Learned estimates of DFT results for real and hypothetical materials:

Calculations on Y2GeO5(10-1) with a Co2Al9(001) overlayer with ML-r2SCAN+rVV10 (remark: this method failed a lab check) yield a work of separation of 1.52 J/m².

With ML-r2SCAN+rVV10, we obtain for FeAs2(101) with a PaAs(100) overlayer (remark: this method failed a lab check) a work of separation of 2.58 J/m².